{"formula": "TiBi8Ru", "sg": "Aea2", "xc": "ML-r2SCAN+rVV10", "density of states at the Fermi level with spin-orbit coupling [per eV per atom]": 0.448}
{"formula": "Zn5Au4Ga4", "sg": "I4/m", "xc": "ML-r2SCAN", "density of states at the Fermi level with spin-orbit coupling [per eV per atom]": 0.285}
{"formula": "Nb6InSb", "sg": "Amm2", "xc": "ML-r2SCAN", "density of states at the Fermi level with spin-orbit coupling [per eV per atom]": 0.573}
{"formula": "UTa4Ni5P2Ru10", "sg": "Pbam", "xc": "ML-r2SCAN", "density of states at the Fermi level with spin-orbit coupling [per eV per atom]": 0.442}